Machine-learning estimates for real and hypothetical materials (not first-principles results).

1. Ba2RhC2 (space group P-3m1): ML-DFT (PBEsol) estimated band gap 0.00 eV
2. NaLiSn4O9 (space group P2_1/c): ML-DFT (r2SCAN) hole mass 6.3 m_e